Estimated by a model fitted to DFT

crystal  method  ideal work of separation [J/m^2]
rubidium iodate (11-20)/KTbS2(10-14) stack  surrogate r²SCAN+rVV10  0.4